# ML estimates for possibly hypothetical materials (not simulated directly)

Q: What does ML-r²SCAN give for AgHg₂ScS₄ (Pmn2₁, No. 31)?
A: The summed IR intensity ΣI_IR is 2904 km/mol.

Q: What does ML-r²SCAN give for DyCoIn₅ (Pm, No. 6)?
A: The Poisson coefficient is 0.273.

Q: What does ML-r²SCAN give for Y₂Ti₄Zn₂B (P2/m, No. 10)?
A: The reflectance at 550 nm is 52.3 %.

Task: estimate the ML-r²SCAN+rVV10 result for C₂₆H₂₆BrN₃S₃ (P1, No. 1).
Answer: energy offset of the second conduction band from the first 0.19 eV